Machine-learning estimates, not calculations

Task: estimate the estimated HSE06 result for a nearest-neighbor pair of substitutional W on the Zr sublattice and Mg on the Zr site in monoclinic ZrO2.
Answer: binding energy with the Fermi level at the conduction band's bottom -0.25 eV

Task: estimate the surrogate HSE06 result for Mn at an interstitial site immediately neighbouring the Lu_Hf substitutional defect in ferroelectric orthorhombic HfO2.
Answer: pair binding energy at total charge -1 0.17 eV

Q: What does ML-HSE06 give for a S_Si substitution paired with a Mn atom at an interstitial site in silicon?
A: The binding energy (attraction positive) for S_Si(0) + Mn_i(+1) → S_Si–Mn_i(+1) is 1.56 eV.

Q: What does ML-HSE06 give for I on N's site next to interstitial F in α-GaN?
A: The binding energy (Fermi level at the conduction band's bottom) is 0.88 eV.

Task: estimate the surrogate r2SCAN result for F migration by the vacancy mechanism in BeO (P63mc) (wurtzite, on O's site, paired with a vacancy of O, charge +3).
Answer: long-range migration barrier 1.84 eV

Q: What does ML-estimated r2SCAN give for Pt in interstitial configuration [+4] in β-Ga2O3?
A: The hopping barrier for long-range diffusion is 1.69 eV.

Task: estimate the ML-predicted HSE06 result for P on Ga's site next to P on Ga's site in crystalline InGaZnO4, with Ga and Zn ordered in rows.
Answer: complex binding energy, P_Ga(+2) + P_Ga(+2) → P_Ga–P_Ga(+4) -0.69 eV

Q: What does ML-HSE06 give for the nearest-neighbour configuration of Ag at a site normally held by Al and Ta substituting for Al in θ-Al2O3 (remark: shallow levels aren't counted)?
A: The energy of the +2/+1 transition above the valence band top is 0.42 eV.

Task: estimate the ML-estimated HSE06 result for interstitially diffusing Re, q = 0 in InP (F-43m) (zinc-blende).
Answer: kinetic barrier to long-range diffusion 1.11 eV

Q: What does ML-predicted r2SCAN give for Bi migration by the interstitial mechanism in Ge (Fd-3m) (diamond-cubic, charge +3)?
A: The kinetic barrier to long-range diffusion is 1.45 eV.

Task: estimate the ML-HSE06 result for Mg on La's site next to a vacancy of La in hexagonal La2O3 (P-3m1) (remark: shallow levels aren't counted).
Answer: thermodynamic -1/-2 level above the valence band 1.21 eV

Q: What does surrogate HSE06 give for C at a Zr site paired with Ta replacing a Hf atom in HfZrO4 (Pc) (an ordered alloy) (remark: shallow levels aren't counted)?
A: The thermodynamic +4/+3 level above the valence band is 0.45 eV.

Task: estimate the surrogate HSE06 result for the Be-on-In substitution and Mg on the In sublattice side by side in bixbyite In2O3.
Answer: binding energy (positive if they attract) (between neutral defects) 0.93 eV

Task: estimate the ML-estimated HSE06 result for the Mg-on-C substitution paired with the K_C substitutional defect at nearest-neighbour distance in diamond (remark: shallow levels aren't counted).
Answer: +1/0 level, VBM-referenced 1.59 eV

Q: What does surrogate HSE06 give for a magnesium vacancy beside a F_O substitution in rock-salt MgO (remark: shallow levels aren't counted)?
A: The thermodynamic charge transition level (0/-1) from the valence band is 0.72 eV.

Q: What does ML-estimated r2SCAN give for the +2 state of the Se_Te-V_Te pair in zinc-blende CdTe?
A: The long-range migration barrier is 1.19 eV.

Task: estimate the ML-r2SCAN result for In on C moving with a neighbouring V_C with charge +1 in SiC (P63mc) (4H).
Answer: migration barrier 6.48 eV

Q: What does surrogate HSE06 give for Sn on the Cu site next to a Na interstitial in cuprite Cu2O?
A: The binding energy when E_F lies at the valence band's top is -0.51 eV.

Task: estimate the estimated HSE06 result for the 1NN complex of Si on the Ge sublattice with Li on the Ge sublattice in quartz-type GeO2 (remark: shallow levels aren't counted).
Answer: energy of the -1/-2 transition above the valence band top 3.21 eV

Task: estimate the estimated HSE06 result for a complex of a Ti_Ca substitution and a Zr_Ca substitution in fluorite CaF2.
Answer: binding energy of the neutral pair 0.6 eV

Q: What does ML-predicted HSE06 give for Ge substituting for Si paired with an interstitial N atom at nearest-neighbour distance in α-quartz SiO2 (P3221) (remark: shallow levels aren't counted)?
A: The ε(+1/0) measured down from the conduction band edge is 5.17 eV.

Q: What does surrogate HSE06 give for Hf on W's site next to a vacancy of W in bulk 2H-WS2?
A: The energy released by the reaction Hf_W(-1) + v_W(-1) → Hf_W–v_W(-2) is 0.83 eV.

Q: What does ML-predicted HSE06 give for F on Ge's site next to interstitial K in zinc-blende SiGe (an ordered alloy) (remark: shallow levels aren't counted)?
A: The ε(+2/+1) − E_V is 0.36 eV.

Task: estimate the surrogate HSE06 result for the 0 state of Si_int in ZnS (F-43m) (zinc-blende).
Answer: energy barrier for diffusion (excluding formation) 0.78 eV